Surrogate-model predictions

orthorhombic Sb$_{2}$Se$_{3}$(100)/tetragonal InGaAs$_{2}$(112) [zincblende (110)] junction | ML-r2SCAN+rVV10 | work of separation: 0.37 J/m²
cubic Ti$_{3}$AlC(100)/cubic GaAs(110) junction | ML-r2SCAN+rVV10 (remark: this method failed a lab check: work of separation) | work of separation: 1.88 J/m²
Fd-3m LaRh2(111) on I4/m Ti5Se4(100) | ML-r2SCAN+rVV10 | work of separation: 1.82 J/m²
hexagonal MgTe(10$\bar{1}$0)/GaSe(0001) (P$\bar{6}$m2) junction | ML-r2SCAN+rVV10 | work of separation: 0.18 J/m²
interface between Be(0001) and MoN-terminated MoN(11$\bar{2}$0) | ML-r2SCAN+rVV10 (remark: this method has passed no lab check, and failed one on pairs that react) | work of separation: 3.27 J/m²
cubic NdSb(100)/orthorhombic Si$_{2}$CN$_{4}$(100) junction | ML-r2SCAN+rVV10 (remark: this method failed a lab check: work of separation) | work of separation: 1.19 J/m²
hexagonal YbSi$_{2}$(10$\bar{1}$1)/tetragonal CuInTe$_{2}$(110) junction | ML-r2SCAN+rVV10 (remark: this method failed a lab check: work of separation) | work of separation: 0.87 J/m²
cubic Pd(110)/cubic Pd$_{3}$Sn(110) junction | ML-r2SCAN+rVV10 | work of separation: 4.08 J/m²
Fdd2 Y3Ge5(001) on Fm-3m Al(100) | ML-r2SCAN+rVV10 | work of separation: 2.05 J/m²
C2/m NbAs2(20-1) on R-3m Bi(0001) | ML-r2SCAN+rVV10 | work of separation: 0.77 J/m²
hexagonal AuSn(10$\bar{1}$1)/orthorhombic AgCd$_{2}$GaS$_{4}$(100) junction | ML-r2SCAN+rVV10 (remark: this method failed a lab check: work of separation) | work of separation: 0.78 J/m²
cubic ZnTe(111)A/hexagonal Al$_{5}$C$_{3}$N(0001) junction | ML-r2SCAN+rVV10 | work of separation: 0.41 J/m²